In place of calculations or measurements, all entries below give a machine-learned model's estimate of what the named method would yield. Some random noise has been added.

Entry for an extra Ru atom between lattice sites at the Si(110) face beneath a layer of Ni2Ge (remark: an idealized interface): ML-r2SCAN segregation energy (best interface site versus semiconductor bulk, negative values favour pile-up) = about -2.5 eV.
This section concerns one Na atom in an interstitial position with Si at a site normally held by In as its nearest neighbour in InP (remark: all defects neutral), whose pairwise binding energy in ML-HSE06 is 0.0 eV.
We report the ML-r2SCAN+rVV10 film-substrate work of separation (including relaxation, with the impurity remaining on the surface where it is more stable) for the Au(111)/VSi2(0001) (C40 structure) junction incorporating B at an areal density of 5.6 nm^-2 (remark: this method has passed no lab check, and failed one on pairs that react) as about 2.3 J/m².
The binding energy (separated minus paired, all defects neutral) that ML-HSE06 assigns to N on a host lattice site and Fe on the Ge sublattice on neighbouring sites in Ge is 1.6 eV.
ML-r2SCAN | the amorphous Lu0.8Ti0.2O1.6/Si(001) heterointerface hosting the Mn_i defect (remark: an idealized interface; a learned potential made the glass) | segregation energy (minimum dopant energy over interface sites minus its energy within the semiconductor) | 0.9 eV
What does ML-HSE06 give for the binding energy (separated minus paired, all defects neutral) of a pair of adjacent defects in TiO2 (P42/mnm) comprising Ni substituting for Ti and an extra Fe atom between lattice sites? 2.94 eV.
[ML-HSE06] The complex binding energy (sum of the two neutral formation energies minus that of the neutral pair) for SiGe containing La substituting for Ge and a single Ru atom replacing Ge as nearest neighbours is 1.1 eV.
The segregation energy that ML-r2SCAN assigns to a single Al atom replacing Ge where Ta meets Ge(111) (remark: an idealized interface) is -0.2 eV.
The predicted relaxed interfacial work of separation for a layer of Sb(0001) on a substrate of B-type pentoxide-type Ta2O5(100) with C at 9.4 atoms per nm² sandwiched between them (remark: this method failed a lab check: a work of adhesion's change between two substrates), using ML-r2SCAN+rVV10, is about 0.2 J/m².
The ML-HSE06 prediction for the neutral-pair binding energy of the N-on-Ge substitution immediately neighbouring an extra N atom between lattice sites in SiGe, ordered as zinc blende (the real alloy is random) is 2.55 eV.
Method: ML-r2SCAN+rVV10; property: relaxed interfacial work of separation; structure: an interface holding 0.19 ML of S between NiAl(110) and SrO-ended SrTiO3(001) (cubic perovskite structure) (remark: this method failed a lab check: a work of adhesion's change between two substrates); value: 0.7 J/m².
We report the ML-r2SCAN+rVV10 impurity-modified work of separation for a layer of In(101) on a substrate of Al-ended LiAlO2(101) (γ-LiAlO2 structure) with a sheet density of 9.6e14 O atoms per cm² sandwiched between them (remark: this method failed a lab check: a work of adhesion's change between two substrates) as 2.29 J/m2.
Within ML-HSE06, the binding energy (drop in energy from two distant neutral defects to one neutral pair) for Hf0.5Zr0.5O2 in hafnia's polar orthorhombic form, with Hf and Zr in alternate (001) planes containing the Hf_i defect and a single W interstitial as nearest neighbours comes to about 0.0 eV.
With exchange and correlation described by ML-HSE06, the defect-pair binding energy (all species neutral, positive for attraction) for substitutional Nb on the Y site directly beside the Sb-on-O substitution in bixbyite Y2O3 is 4.1 eV.
In the case of the Li interstitial at the interface of BaGe6 (relaxed from COD 4341768) on Si(001) (remark: an idealized interface), the segregation energy from ML-r2SCAN is about -0.80 eV.
Turning to substitutional In at the Si(110) face beneath a layer of SrSi (remark: an idealized interface), the ML-r2SCAN segregation energy per atom (most stable interface position minus a position inside the semiconductor) amounts to about -1.9 eV.
Property: neutral-state binding energy; system: the 1NN complex of a single Ru atom replacing Ge with Sc on the Ge sublattice in SiGe, ordered as zinc blende (the real alloy is random); ML-HSE06 value: about 0.63 eV.
